Q: What does ML-r2SCAN+rVV10 give for amorphous Si0.98Na0.02O1.97 (remark: a learned potential made the glass)?
A: The Young's modulus is 67 GPa.

Q: What does ML-r2SCAN+rVV10 give for amorphous Ag88Ge12 oxide (remark: a learned potential made the glass)?
A: The Young's modulus is 58 GPa.

Task: estimate the ML-r2SCAN+rVV10 result for amorphous Ge9S48Se43 (remark: a learned potential made the glass).
Answer: Young's modulus 10.8 GPa

Task: estimate the ML-r2SCAN+rVV10 result for amorphous Si0.45P0.35Ca0.12La0.08O2.015 (remark: a learned potential made the glass).
Answer: Young's modulus 57 GPa

Q: What does ML-r2SCAN+rVV10 give for amorphous Zn0.79La0.21O1.105 (remark: a learned potential made the glass)?
A: The Young's modulus is 81 GPa.

Q: What does ML-DFT (r2SCAN) give for amorphous B55Ta19Ni26 (remark: a learned potential made the glass; the modulus is about 15% above a fully relaxed glass's)?
A: The Young's modulus is 234 GPa.

Task: estimate the ML-DFT (r2SCAN) result for amorphous Co83Hf10Zr7 (remark: a learned potential made the glass; the modulus is about 15% above a fully relaxed glass's).
Answer: Young's modulus 145 GPa

Task: estimate the ML-r2SCAN+rVV10 result for amorphous Zn71Al18In11 oxide (remark: a learned potential made the glass).
Answer: Young's modulus 98 GPa

Q: What does ML-r2SCAN+rVV10 give for amorphous Sn46Ga41Zn13 oxide (remark: a learned potential made the glass)?
A: The Young's modulus is 125 GPa.

Q: What does ML-DFT (r2SCAN) give for amorphous Au14Ni10Ti68W8 (remark: a learned potential made the glass; the modulus is about 15% above a fully relaxed glass's)?
A: The Young's modulus is 100 GPa.

Task: estimate the ML-r2SCAN+rVV10 result for amorphous Hf0.87Sr0.13O1.87 (remark: a learned potential made the glass).
Answer: Young's modulus 132 GPa

Task: estimate the ML-r2SCAN+rVV10 result for amorphous Bi0.36Ga0.35Ti0.29O1.645 (remark: a learned potential made the glass).
Answer: Young's modulus 76 GPa